Surrogate-model predictions

formula, method, remark, ideal work of separation [J/m2]
hexagonal LiPd (10-10)/monoclinic TiS3 (001) interface, ML-predicted r2SCAN+rVV10, this method failed a lab check: work of separation, 1.4
rhombohedral RbLaSe2 (10-14)/trigonal Li2ZrF6 (10-10) interface, ML-predicted r2SCAN+rVV10, -, 0.5
antifluorite Rh2P (110)/fcc Cu (110) interface, ML-predicted r2SCAN+rVV10, -, 2.8
orthorhombic Ag3Sn (100)/orthorhombic V2C (010) interface, ML-predicted r2SCAN+rVV10, -, 2.5
orthorhombic SrHfO3 (101)/cubic CdS (100) interface, ML-predicted r2SCAN+rVV10, -, 1.1
Fm-3m DyH2(110) on P4/mmm CoPt(001), ML-predicted r2SCAN+rVV10, -, 2.7
CsCl-type TiTc (110)/rhombohedral Ga2O3 (0001) interface, ML-predicted r2SCAN+rVV10, this method failed a lab check: work of separation, 2.2
cubic Laves phase ScNi2 (111)/hexagonal MoP (10-10) interface, ML-predicted r2SCAN+rVV10, -, 3.9